Estimates, from a fitted model

For each compound: ML-estimated thermal conductivity κ [W/(m K)]; ML-estimated thermal expansion coefficient [ppm/°C]; ML-estimated volume per atom V₀ [Å³]; ML-estimated energy of formation [eV per atom]; ML-estimated modulus of rigidity [gigapascals]
Cd$_{0.12}$Zn$_{0.88}$Te | 4.11 8.2 29 -0.59 22
KNb$_2$Br$_{11}$ | 0.60 34.3 32 -1.14 6.4
Mg$_6$Nb$_8$Si$_{17}$Co$_8$ | 7.2 9.6 14.3 -0.54 100
Cu3SnP7 | 3.26 9.7 17.9 -0.16 49
NdGa$_4$As$_{12}$ | 1.67 9.6 22 -0.36 35
Gd$_3$Bi$_5$O$_{12}$ (#217) | 1.52 10.2 16.3 -2.22 40
BiSe0.8O0.2 | 0.57 17.3 27 -0.41 20
NaPS$_3$ | 1.56 26.7 23 -0.71 9
KSbTe2 | 0.80 25.5 35 -0.56 13
CeNaV$_4$O$_{12}$ | 2.18 7.5 14.0 -2.66 29
Y$_5$Se$_6$ | 9.1 12.3 25 -2.14 34
Cu$_3$NbS$_{3.97}$Se$_{0.03}$ | 3.92 11.6 20 -0.71 25
Rb$_2$TeSe$_3$O$_{12}$ (#14) | 1.20 28.1 16.4 -1.15 15
Tl3NbSe4 (I-43m) | 0.330 22.1 30 -0.58 7.9
KY(MoO$_4$)$_2$ | 3.06 14.3 14.6 -2.54 26
CuAl0.22Ga0.78O2 | 4.71 7.6 11.0 -1.75 68
GdTi$_4$P$_{12}$ (#204) | 4.91 10.3 15.7 -0.83 80
YbZr$_2$Sb$_2$ | 7.6 11.5 24 -0.95 41
CsNi2Te2 | 4.84 27.0 27 -0.50 12
Zr$_5$Ge$_2$P$_2$ (#64) | 6.1 9.6 18.3 -1.21 80
Rb5KTe3 | 1.20 31.7 49 -1.20 5.7
Cd0.71Hg0.29Te | 1.21 4.6 33 -0.40 14
TmGePd (#62) | 13.9 13.4 18.6 -1.02 52
Na$_2$AgP | 1.54 33.7 22 -0.38 16